{"formula": "MgHfIr4Zn2", "sg": "P4/mmm, tetragonal", "xc": "ML-r2SCAN", "shear modulus [GPa]": 95}
{"formula": "Th4Ce3Te", "sg": "R-3m", "case": "(01-18) surface", "xc": "ML-r²SCAN+rVV10", "electron work function [eV]": 3.30}
{"formula": "K3VO3Te", "sg": "P2_1/m, monoclinic", "xc": "ML-HSE06", "optical dielectric constant": 3.15}
{"formula": "La3InSn4BiSe8", "sg": "Pm, monoclinic", "xc": "ML-HSE06", "estimated band gap [eV]": 0.00}